Output of a DFT surrogate for real and hypothetical materials (not first-principles results):

formula & space group & theory & average sound velocity [km s⁻¹] \\
\hline
Sc$_{2}$NiPd$_{3}$Ga$_{2}$ & P3m1 & ML-r²SCAN & 2.5 \\
TiNb2Y3 & P4/mmm & ML-r²SCAN & 2.6 \\
Eu$_{3}$Ta$_{4}$NbCo$_{5}$Pd$_{2}$ & P4/mmm & ML-r²SCAN & 2.4 \\
Ho$_{3}$AsSeS & C2/m & ML-r2SCAN+rVV10 & 2.8 \\
Ti$_{2}$PdC & P4/mmm & ML-r²SCAN & 3.7 \\
LaYCuTeS$_{6}$ & P-1 & ML-r²SCAN & 2.6 \\
Ca$_{4}$Zn$_{3}$Ga & P4/mmm & ML-r²SCAN & 2.9 \\
MgNb$_{2}$Bi$_{3}$ & I-43m & ML-r²SCAN & 2.4 \\